Predictions of a model fitted to DFT for possibly hypothetical materials (not simulated directly):

Q: What does ML-r2SCAN+rVV10 give for CuAg2SbSe4(103) surface (space group #121)?
A: The surface energy per unit area is 0.40 J/m².

Task: estimate the ML-r2SCAN+rVV10 result for the (101) surface of BaAl2S4 (space group I-4).
Answer: surface energy per unit area 0.69 J/m²

Q: What does ML-r2SCAN meta-GGA give for In5Cu3Be4O16(120) surface (space group #2)?
A: The surface energy per unit area is 1.23 J/m².

Task: estimate the ML-r2SCAN meta-GGA result for Ir4Sc3Si4(001) surface (space group #71).
Answer: surface energy per unit area 1.89 J/m²

Task: estimate the ML-r2SCAN meta-GGA result for the (110) surface of Np2Na7As3Te12 (space group Cmm2).
Answer: surface energy per unit area 0.24 J/m²

Q: What does ML-r2SCAN meta-GGA give for Al3Zr2(120) surface (space group #43)?
A: The surface energy per unit area is 1.94 J/m².

Q: What does ML-r2SCAN meta-GGA give for the (111) surface of KLaS4 (space group P4/nbm)?
A: The surface energy per unit area is 0.42 J/m².

Q: What does ML-DFT (PBEsol) give for the (321) surface of Ca3Ir4Au4 (space group I-43m)?
A: The surface energy per unit area is 1.43 J/m².

Q: What does ML-r2SCAN+rVV10 give for Pb2TeI2(0001) surface (space group #166)?
A: The surface energy per unit area is 0.10 J/m².

Q: What does ML-r2SCAN meta-GGA give for Sc2Hf2C3(31-1) surface (space group #12)?
A: The surface energy per unit area is 1.68 J/m².

Q: What does ML-r2SCAN meta-GGA give for Ti2Sb(013) surface (space group #70)?
A: The surface energy per unit area is 1.35 J/m².

Q: What does ML-DFT-LDA give for the (10-10) surface of Hf3Cu3N (space group P-62c)?
A: The surface energy per unit area is 2.22 J/m².